None of the values below was calculated or measured; each is a machine-learned estimate of what the named method would yield. Some random noise has been added.

For a system consisting of Na (bcc) on SiGe (001) with scandium at an interstitial site at the interface (remark: an idealized interface), the ML-r2SCAN segregation energy is -1.78 eV.
What does ML-HSE06 give for the association energy (neutral pair from neutral constituents, energy cost of separating the pair) of Ag on Ga's site next to interstitial C in β-Ga2O3 (C2/m)? 2.3 eV.
If ML-r2SCAN is used for vanadium at an interstitial site at the SiGe (001) face beneath a layer of Ca (remark: an idealized interface), the resulting best-site segregation energy (interface minus semiconductor interior) is -1.16 eV.
The interfacial dopant segregation energy for the P_Ge substitutional defect at the boundary between Ge (110) and a film of ZrNi2Ga (relaxed from COD 1522464) (remark: an idealized interface), according to ML-r2SCAN, is -1.7 eV.
The predicted binding energy Eb (neutral pair from neutral constituents, positive if bound) for the Znᵢ-Agᵢ complex in ZB InP, using ML-HSE06, is 0.34 eV.
[ML-r2SCAN+rVV10] The work of adhesion (energy per area to part the interface into relaxed surfaces, leaving the impurity where the energy is lower) for an interface holding titanium at 1/2 monolayer coverage between Co (0001) and Sn-terminated SrSnO3 (010) (orthorhombic perovskite type) (remark: this method failed a lab check: a work of adhesion's change between two substrates) is 3.4 J m⁻².
Method: ML-r2SCAN+rVV10; property: relaxed adhesion energy (work per area to split the interface, minimized over which surface keeps the impurity); structure: Cr (110)/Y2SiO5 (001) (X2 oxyorthosilicate type) with an amount of magnesium equivalent to 2/3 ML between film and substrate (remark: this method failed a lab check: a work of adhesion's change between two substrates); value: 1.27 J m⁻².
We report the ML-HSE06 binding energy (positive if they attract) (between neutral defects) for a complex of a substitutional Sn dopant and an interstitial N atom in diamond (C) as 1.6 eV.
For an extra oxygen atom between lattice sites at the interface that SiGe (001) forms with amorphous SiO1.22N0.52 (remark: an idealized interface; a learned potential made the glass), the ML-r2SCAN interfacial dopant segregation energy is -1.6 eV.
The value we adopt for the ML-r2SCAN relaxed separation energy per unit area of Rh (001) in contact with LaScO3 (100) (orthorhombic perovskite type) across an interface containing oxygen impurities at 7.7e14 cm⁻² (remark: not checked against measurements) is about 1.2 J m⁻².
Entry for the dopant-decorated vacancy Te4V in diamond-cubic Ge (Fd-3m) after capturing the sodium interstitial (remark: all defects neutral): ML-HSE06 interstitial-to-cluster binding energy = 0.6 eV.
The ML-r2SCAN+rVV10 functional places the film-substrate work of separation (including relaxation, with the impurity remaining on the surface where it is more stable) for the W (110)/NbN (110) (rock salt type) junction incorporating 6.1 atoms/nm² of carbon (remark: this method has passed no lab check, and failed one on pairs that react) at 4.01 J m⁻².
We report the ML-r2SCAN interface segregation energy (lowest-energy interface site minus semiconductor bulk site) for one carbon atom in an interstitial position at the interface between TiIr and Si (110) (remark: an idealized interface) as about -3.0 eV.
Checked the ML-HSE06 binding energy (positive if they attract) (between neutral defects) for a Se–Zr defect pair (SeS–ZrZn) in cubic ZnS and got about 0.8 eV.
The ML-HSE06 functional places the E$_{bind}$ for neutral pair from neutral constituents (energy released on pairing) for the $\mathrm{F_{i}}$-$\mathrm{In_{Si}}$ associate in zinc blende Si$_{0.5}$Ge$_{0.5}$ (ordered alloy structure) at 0.9 eV.
The entry for the amorphous SiO2/Ge (001) interface with indium on a host lattice site (remark: an idealized interface; a learned potential made the glass) records the ML-r2SCAN bulk-to-interface transfer energy (dopant energy at the best interface site minus that in the semiconductor) as -0.9 eV.
Using ML-r2SCAN, we find that the solute segregation energy (energy with the dopant at its preferred interface site less that with it in the semiconductor) for an interstitial sulfur atom at the interface that Ge (001) forms with TiN (rock salt) (remark: an idealized interface) is -4.51 eV.
With the ML-HSE06 functional, the pairing energy (isolated defects minus complex) for neutral defects for an arsenic–boron defect pair (As_O–B_Al) in θ-Al2O3 works out to 0.5 eV.
